Predictions of a model fitted to DFT for known or invented materials (not calculations).

ML-r2SCAN+rVV10 and HSE06 gives trigonal Cs2CaTe6S2 (P3m1, trigonal) an εs of 16.9.
ML-r2SCAN+rVV10 with HSE06 band edges gives the PdBi2/1L MoS2 junction (remark: this method failed a lab check) an electron Schottky barrier of 0.24 eV.
ML-r²SCAN predicts that tetragonal AsVO5 (P41212, tetragonal) has an average lattice thermal conductivity κL at 300 K without isotope scattering (Boltzmann transport equation, r2SCAN) of 4.4 W/mK.
ML-r2SCAN+rVV10 predicts that trigonal KGaSnCl6 (P312, trigonal) has an estimated bandgap of 3.39 eV.
ML-r2SCAN+U predicts that monoclinic Cs3UF7 (Cm, monoclinic) has a CBM effective mass of 21.9 m₀.
ML-r2SCAN+rVV10 gives monoclinic Mg2BeTe3 (Cc, monoclinic) (temperature: 300) an average lattice thermal conductivity κL at 300 K without isotope scattering (Boltzmann transport equation, r2SCAN) of 12.8 W/mK.
ML-r²SCAN gives LaGe/InGaP2(110) a specific interface energy γi of -0.55 J m⁻².
ML-HSE predicts that monoclinic BaZnPtTe3 (P2/m, monoclinic) has an estimated bandgap of 0.61 eV.
ML-r2SCAN+rVV10 predicts that CuZn(110) on Li2O(111) (remark: this method failed a lab check) has a work of separation of 0.53 J m⁻².
ML-r2SCAN+rVV10 with HSE06 band edges gives hexagonal In2Se3(10-10) deposited on rhombohedral NaHF2(01-12) a valence band step from NaHF2 to In2Se3 of 4.43 eV.
ML-r²SCAN gives Sr2Ni7P4 (Pmn21) a shear modulus of 57 GPa.
ML-r²SCAN gives Y2MnRh4Ge3 (Fd-3m) a bulk modulus K of 148 GPa.
ML-r2SCAN+rVV10 predicts that monoclinic C13H8AgN3S2 (C2, monoclinic) has a CBM effective mass of 4.8 m₀.
ML-r2SCAN+rVV10 predicts that orthorhombic Sr2AgZn7 (Amm2, orthorhombic) has an estimated bandgap of 0.00 eV.
ML-r2SCAN+rVV10 with HSE06 band edges predicts that Cr(110) on YOF(0001) has an electron Schottky barrier of 2.37 eV.
ML-HSE gives monoclinic Ag2V2O7 (C2/m, monoclinic) an estimated bandgap of 1.53 eV.
ML-r²SCAN gives tetragonal V4ZnSi7 (I-4m2, tetragonal) a bulk modulus K of 172 GPa.
ML-r2SCAN with hybrid band edges gives a film of a-Er0.7Nb0.3O1.8 on GaN (remark: a learned potential made the glass; this method failed a lab check; 4f levels left out) a CBO (Er0.7Nb0.3O1.8 relative to GaN) of 1.22 eV.
ML-r²SCAN gives the (10-1) surface of LuTaO4 (P2/c) an ionization energy of 7.31 eV.
ML-r2SCAN+rVV10 predicts that K3Ba2PaTe6 (C2/m) has an E_f of -1.53 eV atom⁻¹.
ML-HSE predicts that a Ge atom occupying a P lattice site (GeP) in monoclinic Ba3SnP3 (P21/c, monoclinic) (remark: further charges may be stable) has a (+1/0) charge transition level above the VBM of 0.09 eV.
ML-r²SCAN predicts that tetragonal Ti2V2WCd3 (P4/mmm, tetragonal) has a bulk modulus K of 109 GPa.
ML-r2SCAN+rVV10 gives BaTa3Se6 (P63/mcm) an estimated bandgap of 0.00 eV.
ML-r2SCAN with HSE06 band edges gives TiRh3/α-Ga2O3(0001) (remark: this method failed a lab check) an electron Schottky barrier of 0.62 eV.
ML-HSEsol predicts that monoclinic SrLa3SbSe4 (C2/c, monoclinic) (remark: without LO-TO splitting) has an ω_max(Γ) of 176 cm⁻¹.
ML-r²SCAN gives hexagonal ScNbMoPd6Au5 (P-6, hexagonal) an E_f of -0.34 eV atom⁻¹.
ML-r2SCAN with hybrid band edges gives a film of a-Al0.7Zr0.3O1.2N0.3 on 1L WSe2 (remark: a learned potential made the glass; this method failed a lab check) a CBO (Al0.7Zr0.3O1.2N0.3 relative to WSe2) of 1.19 eV.
ML-r²SCAN gives V and Y on each other's sites in YV7O19 (P-6c2) (charge: 0) an antisite pair formation energy (nearby sites) of 2.87 eV.
ML-RPBE gives the (221) surface of BaV2Sb2 (P4/mbm) an adsorption energy of CO calculated with the RPBE functional of -1.41 eV.
ML-GGA-PBEsol gives orthorhombic Y10Al6Ag2Sn4Ir (Cmmm, orthorhombic) an estimated bandgap of 0.00 eV.
ML-r2SCAN+rVV10 gives the (110) tetragonal In2SiS surface (I-42d, tetragonal) an ionization energy of 5.24 eV.
ML-r²SCAN gives trigonal KTlReF6 (P-31c, trigonal) an E_f of -2.48 eV atom⁻¹.